# Output of a DFT surrogate (not first-principles results)

La2ReO5 (P4/n), La and Re on each other's sites, charge: 0 by ML-r2SCAN → antisite pair formation energy (nearby sites) 5.98 eV
HfAl₃/Si(001) stack by ML-r2SCAN → interfacial energy per unit area (γ_int) 1.12 J/m^2
GeAs2O6 (Pbcn), (310) surface by ML-r2SCAN → ionization energy 7.40 eV
orthorhombic TiGe₂(111) covered by anti-ThCr2Si2-type Gd₂BiO₂(001) by ML-r2SCAN+rVV10 (remark: this method failed a lab check) → work of separation 2.45 J/m^2
BiPO4 (I41md) by ML-r2SCAN+U+rVV10 → G-modulus 52 GPa
GaSe (P21/c), Br on Se's site by ML-r2SCAN+rVV10 with HSE06 band edges (remark: further charges may be stable) → E(+1/0) - E_VBM 1.48 eV
β-Al1.5In0.25Ga0.25O3/β-Al1.25In0.25Ga0.5O3 on β-Al0.5Ga1.5O3(010) by an ML model of a dielectric-dependent hybrid with spin–orbit coupling (remark: this method failed a lab check) → valence-band offset (β-Al₁.₅In₀.₂₅Ga₀.₂₅O₃ minus β-Al₁.₂₅In₀.₂₅Ga₀.₅O₃) -0.05 eV
(101)-oriented Cu₂GaLa₄Zn₈ surface (I4̄2m) by ML-RPBE → DFT (RPBE) adsorption energy for H* -0.46 eV
GePd₄S₅Y (P321) by ML-HSE06 with spin-orbit coupling → estimated bandgap 0.00 eV
amorphous Ti₀.₇₆Ge₀.₂₄ by ML-r2SCAN with HSE06's shift (remark: a learned potential made the glass; this method failed a lab check) → estimated optical band gap (Tauc) 2.88 eV
Nb₅Si₆ (Cmmm) by ML-r2SCAN → enthalpy of formation -0.51 eV/atom
Ag₂Cu₂O₇Si₂ (Ama2) by ML-r2SCAN (remark: without LO-TO splitting) → highest phonon wavenumber at q = 0 (without LO–TO splitting) 1008 cm-1
(0001)-oriented BeErFe₄ surface (P6̄m2) by ML-r2SCAN → surface energy 2.19 J/m^2
InNiO₆PSr (R3) by ML-r2SCAN → enthalpy of formation -2.24 eV/atom
Cd₂CoO₃ (Immm) by ML-r2SCAN → ħω_p 1.16 eV
K₃NpO₆Sr₂ (C2/m) by ML-HSE06 → estimated bandgap 3.15 eV